Calculated results with some random noise added

polar orthorhombic HfO2, N_O-Sc_Hf pair / approximate HSE06 / transition level above valence band (0/-2) 2.63 eV
α-Al2O3 (R-3c), nearest-neighbour configuration of Ge on the Al sublattice and a single Zn atom replacing Al / approximate HSE06 (remark: some electrons of Ge_Al–Zn_Al(-4) may be the host's own; Ge_Al–Zn_Al(-4) may not be converged; some electrons of Ge_Al(-3) may be the host's own) / defect-pair binding energy for Ge_Al(-3) + Zn_Al(-1) → Ge_Al–Zn_Al(-4) -0.73 eV
HfZrO4 (Pc), complex of F on the O site and an extra, interstitial O atom, an ordered alloy / approximate HSE06 (remark: F_O–O_i(-1) has rearranged away from the named sites; the host may rearrange around F_O–O_i(-3)) / transition level above valence band (-1/-3) 5.09 eV